Within ML-r2SCAN meta-GGA, Mn₂Pt₉Te (space group #123) is found to have a ΔE_f of -0.3 eV atom⁻¹.
Cs3As23Br9Cl9 (space group P1) was studied in ML-HSE06 hybrid DFT, where its estimated band gap equals 2.2 eV.
Within ML-r2SCAN meta-GGA, W5Ir2B14 (space group Cmcm) is found to have an estimated band gap of 0.0 eV.
Within ML-RPBE, the Fe₃Pd₂ (112̄) surface (space group #12) is found to have a RPBE ΔE_ads(*O) of -0.5 eV.
Within ML-HSE06 hybrid DFT, LaAc4N5 (space group I4) is found to have an estimated band gap of 0.9 eV.
Within an ML model of the study of adsorption in HSE06+D4 (starting from r2SCAN+rVV10's structures), the GeN₄TiZn₂ (110) surface (space group #31) is found to have a S adsorption energy (HSE06+D4) of 0.1 eV.
Within ML-r2SCAN+rVV10 with HSE06 band edges, cubic ZnSe (110) on top of cubic BeSe (110), lattice match 2 is found to have a band offset VBM(ZnSe) − VBM(BeSe) of 0.1 eV.
Within ML-r2SCAN meta-GGA, a dilute P solute in Pt (space group Im-3m) is found to have a heat of solution ΔH_sol from the pure element of 0.3 eV.
Within ML-r2SCAN+rVV10, the K₂SnTe₃ (110) surface (space group #64) (from the bulk band edges) is found to have an E_vac − E_VBM of 4.8 eV.
As₂BaMn₂ (space group #2) was studied in ML-r2SCAN meta-GGA (remark: without LO-TO splitting), where its highest optical phonon frequency at Γ equals 239 cm^-1.
Within ML-r2SCAN meta-GGA, amorphous SiO2/HfO2 with an oxide layer of 75% Pr and 25% Lu (remark: a learned potential made the glass; this method failed a lab check; the HfO2 is largely crystalline) is found to have a V_th shift of -0.52 V.
a-GeO₂ on a SiGe substrate was studied in ML-r2SCAN with hybrid band edges (remark: a learned potential made the glass; this method failed a lab check), where its conduction band discontinuity (GeO₂ relative to SiGe) equals 0.9 eV.